Surrogate-model predictions

## GaSb [F-43m], Si_Ga bound to a nearest-neighbour Ga vacancy with charge +1, zinc-blende
ML-HSE06 results
kinetic barrier to long-range diffusion: 1.95 eV